Estimates, from a fitted model

# ML-estimated electron affinity [eV]; ML-estimated total thermal conductivity [W/(m K)]
SbReTe = 4.18 5.8
Zn0.6Sn1.4N2 = 4.38 12.6
Fm-3m SrSe0.9O0.1 = 1.72 3.97
Sr3SbYS6 = 2.69 0.87
K2.85Cs0.15AgC4S4N4 = 2.03 1.08
GeCH6N3Br3 = 3.23 1.22
ErCd6P5 = 3.93 2.32
Al2Se2.55Te0.45 = 3.18 1.82
rhombohedral Ge2P2Te2S3 (R-3m, No. 166) = 4.25 1.13
P63/mmc K3As0.98P0.02 = 1.57 1.16
Mg2Se5Y2 = 3.34 2.02
GaH6SiHgCl3 = 2.48 0.99
PtF2 = 5.52 9.1
ZnTe0.1Se0.9 = 4.09 6.3
RbNa4Sr2Sb3 = 1.81 1.25
K2RbAs = 1.19 0.81
Ba4NaSi3S10Cl = 1.84 0.73
ClF5 = 4.01 1.09
La5.95Ce0.05WO12 = 1.73 2.08
Ho6Cu7O16 = 3.50 3.64
GeSe0.35S0.65 = 4.02 1.43
Be3P2 = 3.28 19.6
H4GaC2O2N3 = 2.98 2.01